Surrogate-model predictions

{"formula": "4H-SiC", "case": "complex of gold in place of one carbon atom and substitutional magnesium on the silicon sublattice", "xc": "estimated HSE06", "remark": "shallow levels aren't counted", "E(+2/+1) − E_VBM [eV]": 0.11}
{"formula": "HfZrO4", "sg": "Pc", "case": "In on Zr's site next to Sc on Zr's site, an ordered alloy", "xc": "estimated HSE06", "remark": "shallow levels aren't counted", "thermodynamic +1/0 level above the valence band [eV]": 0.51}
{"formula": "alpha-SnO", "sg": "P4/nmm", "case": "complex of interstitial Cu and interstitial Fe", "xc": "ML-predicted HSE06", "remark": "shallow levels aren't counted", "thermodynamic +2/+1 level above the valence band [eV]": 0.33}
{"formula": "hexagonal La2O3", "case": "Zn substituting for La in the first coordination shell of the C-on-O substitution", "xc": "ML-HSE06", "remark": "shallow levels aren't counted", "transition level above valence band (-1/-2) [eV]": 3.46}
{"formula": "α-GaN", "case": "complex of rhenium on the gallium site and an extra, interstitial potassium atom", "xc": "ML-HSE06", "remark": "shallow levels aren't counted", "transition level above valence band (+4/+3) [eV]": 0.25}
{"formula": "bulk 2H-WS2", "case": "Nb_W substitution beside Cd substituting for W", "xc": "estimated HSE06", "remark": "shallow levels aren't counted", "ε(-1/-2) referenced to the valence band edge [eV]": 0.83}
{"formula": "zinc-blende GaAs", "sg": "F-43m", "case": "S_As-Ti_Ga pair", "xc": "surrogate HSE06", "remark": "shallow levels aren't counted", "transition level for +2/+1 relative to the VBM [eV]": 0.12}
{"formula": "zinc-blende InP", "sg": "F-43m", "case": "Zn substituting for In next to interstitial Fe", "xc": "surrogate HSE06", "remark": "shallow levels aren't counted", "position of the +1/0 level above the VBM [eV]": 0.59}
{"formula": "rutile SnO2", "sg": "P42/mnm", "case": "Sn vacancy immediately neighbouring the As-on-O substitution", "xc": "ML-estimated HSE06", "remark": "shallow levels aren't counted", "transition level above valence band (+5/+4) [eV]": 0.35}
{"formula": "rhombohedral LaAlO3", "case": "Mn on Al's site next to interstitial La", "xc": "surrogate HSE06", "remark": "shallow levels aren't counted", "E(+1/0) − E_VBM [eV]": 4.76}
{"formula": "zircon, ZrSiO4", "case": "Na interstitial with one I atom in place of a host O atom as its nearest neighbour", "xc": "ML-estimated HSE06", "remark": "shallow levels aren't counted", "ε(+3/+2) − E_V [eV]": 0.18}
{"formula": "zinc-blende ZnTe", "case": "nearest-neighbour configuration of the Cl_Te substitutional defect and B occupying one Zn site", "xc": "surrogate HSE06", "remark": "shallow levels aren't counted", "ε(+2/0) referenced to the valence band edge [eV]": 1.3}